Machine-learning estimates, not calculations

Hf3Ge2(110) deposited on NiSi(111) by ML-r²SCAN+rVV10 => work of separation 4.11 J/m²
PtAl(111) deposited on Cu(111) by ML-r²SCAN+rVV10 => work of separation 3.21 J/m²
LaCd(111) deposited on Gd2BiO2(001) by ML-r²SCAN+rVV10 => work of separation 2.41 J/m²
ZrGe2(010) deposited on Ge(100) by ML-r²SCAN+rVV10 (remark: this method failed a lab check: work of separation) => work of separation 1.87 J/m²
I4/mmm La2BiO2(103) on C2/m In2Ge2O7(110) by ML-r²SCAN+rVV10 (remark: this method failed a lab check: work of separation) => work of separation 1.52 J/m²
YBO3(100) deposited on SrAu2O4(112) by ML-r²SCAN+rVV10 => work of separation 1.69 J/m²
Nb3Si2(110) deposited on TmAu(110) by ML-r²SCAN+rVV10 => work of separation 3.28 J/m²
MgAs4(100) deposited on Bi2MoO6(100) by ML-r²SCAN+rVV10 => work of separation 0.71 J/m²
P63mc CdSe(0001)A on F-43m AlSb(111)B by ML-r²SCAN+rVV10 => work of separation 1.61 J/m²
P63/mmc Zn(0001) on F-43m AlSb(100) by ML-r²SCAN+rVV10 (remark: this method failed a lab check: work of separation) => work of separation 1.04 J/m²
Pt2Ge3(100) deposited on ThTe(110) by ML-r²SCAN+rVV10 => work of separation 2.32 J/m²
I4/mmm TiAl3(101) on R-3m Sb2Te2Se(0001) by ML-r²SCAN+rVV10 (remark: this method failed a lab check: work of separation) => work of separation 1.65 J/m²
TiSe2(0001) deposited on CuCrO2(1-102) by ML-r²SCAN+rVV10 (remark: this method failed a lab check: work of separation) => work of separation 0.56 J/m²
Co2MnGe(110) deposited on CdSiAs2(110) by ML-r²SCAN+rVV10 (remark: this method failed a lab check: work of separation) => work of separation 2.18 J/m²
I4/mmm MoSi2(110) on I4/mcm BaTe2(101) by ML-r²SCAN+rVV10 (remark: this method failed a lab check: work of separation) => work of separation 1.29 J/m²
cubic CuI(110) deposited on BaTe(100) by ML-r²SCAN+rVV10 => work of separation 0.28 J/m²